Estimated by a model fitted to DFT

{"compound": "wurtzite aluminium nitride", "space_group": "No. 186", "system": "Hf at the Al position neighboring As at the Al position (Hf_Al–As_Al)", "method": "ML-predicted HSE06", "pairing energy (positive if bound) for neutral defects [eV]": 1.14}
{"compound": "4H-carborundum", "system": "H interstitial neighboring Bi at the Si position (H_i–Bi_Si)", "method": "ML-estimated HSE06", "pairing energy (positive if bound) for Bi_Si^• + H_i′ -> (Bi_Si–H_i)^× [eV]": 1.01}